Te–Ta–O glass (15.7 at.% Te, 15.1 at.% Ta and 69.2 at.% O) by ML-r2SCAN (remark: a learned potential made the glass) → static dielectric constant 21.3
Mn₁₁S₁₂ (space group #6), (S_Mn + Mn_S) defect complex, charge: 0 by ML-r2SCAN → energy to exchange two nearby atoms 3.29 eV